Estimated by a model fitted to DFT

We ran surrogate HSE06 on the nearest-neighbour pair of the Fe_i defect and Fe occupying one Hf site in monoclinic HfO2 and found that its binding energy for Fe_Hf(-1) + Fe_i(+1) → Fe_Hf–Fe_i(0) is 1.15 eV.